Surrogate-model predictions

crystal & theory & remark & ideal work of separation [J/m2] \\
\hline
NiS(11-20) (R3m)/CuAlTe2(110) (I-42d) & ML-estimated r²SCAN+rVV10 & this method failed a lab check: work of separation & 0.68 \\
SrSn(001) (Cmcm)/TiSe2(0001) (P-3m1) & ML-estimated r²SCAN+rVV10 & - & 0.95 \\